Estimates, from a fitted model

compound | ML-estimated bandgap [eV]
Yb0.7Er0.3Bi2IO4 1.97
K2TeI0.48Br5.52 (Fm-3m, No. 225) 1.86
Tb5AgO8 (I-43d, No. 220) 3.80
Pb0.96Cd0.04I2 2.48
Sr3BiO 0.92
K8Er2Si3S13 3.42
RbBiTe2 0.58
LiFe9PbS15 0.45
K2MnP2S6 2.75
Pb0.3Zn0.7Te0.45Se0.35S0.2 1.27
Tl0.87In0.8Sn0.13Se2 1.74
AsBr15Ca2Ce4Cs2 2.69
RbEuSe2 1.49
Cs2AgBiBr5.3I0.7 2.23
Li2MgSnSe4 2.28
GaAs0.99N0.01 (F-43m, No. 216) 1.30